Note: every value here is a machine-learned estimate of the named method's result; none was calculated or measured. Some random noise has been added.

The value we adopt for the ML-predicted r2SCAN dopant segregation energy of the Zr_i defect where LaZn meets Si(001) (remark: an idealized interface) is -1.6 eV.
Within the ML-predicted r2SCAN approximation, the segregation energy (final minus initial energy as the dopant leaves the semiconductor interior for the best interface site) for S on the Si sublattice at the buried interface of NiGe-covered Si(110) (remark: an idealized interface) takes the value -2.1 eV.
Within ML-predicted r2SCAN, the solute segregation energy (energy with the dopant at its preferred interface site less that with it in the semiconductor) for Mg substituting for Si located at the Si(110)/V3Pd boundary (remark: an idealized interface) comes to -2.7 eV.
The ML-predicted r2SCAN prediction for the segregation energy per dopant atom of interstitial Li at the NiSi (MnP type)/SiGe(110) interface (remark: an idealized interface) is -0.2 eV.
The value we adopt for the ML-predicted r2SCAN interfacial segregation energy (energy at the preferred interface site, taking the semiconductor interior as zero) of substitutional Se on the Si site at the buried interface of ScGa2-covered Si(001) (remark: an idealized interface) is -2.2 eV.
Property: segregation energy (final minus initial energy as the dopant leaves the semiconductor interior for the best interface site); system: substitutional Al at the interface between Ni3Ge and Si(110) (remark: an idealized interface); ML-predicted r2SCAN value: -1.5 eV.
The short answer is that the ML-predicted r2SCAN interface segregation energy (referenced to the dopant inside the semiconductor, negative if the best interface site attracts it) for one N atom in place of a host Ge atom at the plane of contact between Cd and Ge(001) (remark: an idealized interface) is about -0.95 eV.
For the segregation energy for interstitial Ta at the buried interface of Ti (hcp)-covered Si(001) (remark: an idealized interface), the ML-predicted r2SCAN value is about -3.79 eV.
In the ML-predicted r2SCAN description of a single Sc interstitial at the interface between amorphous SnO2 and Si(001) (remark: an idealized interface; a learned potential made the glass), the energy of segregation (dopant at the optimal interface site minus dopant in the semiconductor) is -5.2 eV.
The interface segregation energy obtained with ML-predicted r2SCAN for one Zr atom in an interstitial position at the junction of TiC (rock salt) and Si(111) (remark: an idealized interface) is about -1.84 eV.
ML-predicted r2SCAN predicts the interfacial dopant segregation energy for an interface between Mo3Si and Ge(001) containing an interstitial Cu atom (remark: an idealized interface) to be -1.7 eV.
Within the ML-predicted r2SCAN approximation, the bulk-to-interface segregation energy for NiSi2 on Ge(001) with S substituting for Ge at the interface (remark: an idealized interface) takes the value -2.3 eV.
If ML-predicted r2SCAN is used for the B-on-Ge substitution at an interface site in the ZrSi2/Ge(110) stack (remark: an idealized interface), the resulting dopant segregation energy (best interface site relative to the semiconductor interior, negative if the interface is preferred) is -0.2 eV.
Our ML-predicted r2SCAN estimate of the segregation energy (minimum dopant energy over interface sites minus its energy within the semiconductor) for the Cr_i defect at an interface site in the PtGe2/Ge(111) stack (remark: an idealized interface) is about -2.7 eV.
In the case of the B interstitial at the interface between YNi (relaxed from COD 2106095) and Si(001) (remark: an idealized interface), the segregation energy (negative when the best interface site is more stable than a site inside the semiconductor) from ML-predicted r2SCAN is about -4.2 eV.
